Erbium incorporated on the lanthanum sublattice in GaLaSr₂S₅ [Cmc2₁] was studied in ML-DD-RSH-CAM (remark: further charges may be stable; 4f levels left out), where its transition level above valence band (+1/0) equals 0.53 eV.
YTaNi2Sn2 [Pmn21] was studied in ML-DFT (r2SCAN), where its mean electron effective mass equals 0.73 m_e.
non-crystalline Ga₁₄As₇Sb₁₆Se₆₃ was studied in ML-r2SCAN+D3 (remark: a learned potential made the glass), where its formation energy equals -0.29 eV/atom.
Within ML-r2SCAN+rVV10 with HSE06 band edges, MoSe₂ monolayer contacted by CuZn(110) (remark: this method failed a lab check) is found to have an electron barrier of 0.58 eV.
Within ML-r2SCAN+rVV10, a neutral vacancy on the thorium sublattice in Mo₆ThSe₆S₂ [R3̄] (Th-rich regime) is found to have a formation energy of 5.15 eV.
Within ML-r2SCAN+rVV10, CaGe3S4 [Pm] is found to have a bulk modulus of 45.9 GPa.
Gd₂Pr₂RbCsSe₇ [I4̄m2] was studied in ML-DFT (r2SCAN), where its mean electron effective mass equals 0.58 m_e.
Within ML-DFT (r2SCAN), Ga₂Al₂Ti₃Li₁₀O₁₇ [P1̄] is found to have an electronic permittivity by r2SCAN of 3.86.
Within ML-DFT (r2SCAN), SrZnSn5 [Pbam] is found to have a plasma frequency of 4.56 eV.
The (112̄3) face of ReSc₂Zn₆ [R3̄] was studied in ML-DFT (r2SCAN), where its work function equals 3.95 eV.
Within ML-DFT (r2SCAN), a Bi₃Hf electrode on a-SiO₂ (remark: a learned potential made the glass; this method failed a lab check) is found to have an effective work function of 4.08 eV.
Within ML-DFT (r2SCAN), SiO₂/HfO₂ (amorphous, dipole layer: Bi oxide, cation dose: 3.6×10¹⁴/cm²) (remark: a learned potential made the glass; this method failed a lab check; the HfO2 is largely crystalline) is found to have a threshold shift of -0.719 V.
melt-quenched amorphous Zr0.86Si0.09Al0.05O0.83N0.76 was studied in ML-DFT (r2SCAN) (remark: a learned potential made the glass), where its static dielectric constant equals 26.6.
Within ML-r2SCAN+rVV10, non-crystalline 49.3Nb₂O₅·50.7SiO₂ (remark: a learned potential made the glass) is found to have a formation energy of -2.87 eV/atom.
Within ML-r2SCAN+rVV10 with HSE06 band edges, R-3m MgCN2(01-12) on P21/c TaON(100), fit 2 is found to have a valence offset (film less substrate) of 0.41 eV.
non-crystalline Si₀.₅₆Y₀.₂₅Ba₀.₁₉O₀.₉₃₂N₀.₅₀₂ was studied in ML-DFT (r2SCAN) (remark: a learned potential made the glass), where its formation energy equals -2.54 eV/atom.
Within ML-DFT (r2SCAN), non-crystalline Si₀.₇₅Ta₀.₂₅O₁.₇₉₃N₀.₂₂₂ (remark: a learned potential made the glass) is found to have a formation energy of -2.66 eV/atom.
Cs₂PoS₂ [Cmc2₁] was studied in ML-G0W0 with spin-orbit coupling, where its estimated band gap equals 2.11 eV.
Ba2SrI6 [P-62m] was studied in ML-hybrid DFT (HSE06), where its electronic permittivity equals 4.12.
Within ML-r2SCAN+rVV10, from the Fermi surface, Cu₂YSb₂ [I4/mmm] is found to have a mean plasma frequency of 4.63 eV.
Within ML-DFT (r2SCAN), a neutral B vacancy in BaCa2B12O21 [Pm] (B-rich) is found to have a formation energy of 9.21 eV.
RuAl(110) on cubic perovskite-type KTaO₃(110) was studied in ML-r2SCAN+rVV10 with HSE06 band edges, where its electron barrier equals -0.21 eV.
Within ML-r2SCAN+rVV10 with HSE06 band edges, samarium incorporated on the strontium sublattice in Ca₂SrSe₃ [P3̄m1] (remark: further charges may be stable; 4f levels left out) is found to have a transition level above valence band (+1/0) of 2.84 eV.
cubic Cs₂SnCl₆(110) deposited on tetragonal RbAlF₄(100), lattice match 2 was studied in ML-r2SCAN+rVV10 (remark: this method failed a lab check), where its work of separation equals 0.24 J/m².
Within an ML model of the study of adsorption in HSE06 (starting from r2SCAN's structures), the (111) surface of FeSi2 [Fm-3m] is found to have an adsorption energy of CO by HSE06 of -1.31 eV.
IrSn on 4H-SiC(000-1) was studied in ML-r2SCAN with HSE06 band edges (remark: this method failed a lab check), where its electron barrier equals 1.35 eV.
Within an ML model of the study of adsorption in HSE06 (starting from r2SCAN+rVV10's structures), the (111) face of ordered FrBr₀.₇₅Cl₀.₂₅ [Pm3̄m] is found to have an adsorption energy of CO by HSE06 of -0.03 eV.
Within ML-r2SCAN+rVV10, the (001) face of V₅Se₂ [I4/mmm] is found to have a surface energy of 0.25 J/m2.
Ga3Sr on amorphous HfO2 was studied in ML-DFT (r2SCAN) (remark: a learned potential made the glass; this method failed a lab check), where its effective work function equals 3.30 eV.
zirconium(IV) nitride [I4̄3d] was studied in ML-hybrid DFT (HSE06), where its electronic permittivity equals 10.2.
Sc₄Y₈Se₃N₆ [R3̄m] was studied in ML-DFT (r2SCAN), where its formation energy equals -1.70 eV/atom.
a Zr₃Sr electrode on a-ZrO₂ was studied in ML-DFT (r2SCAN) (remark: a learned potential made the glass), where its unrelaxed work of separation equals 3.17 J/m².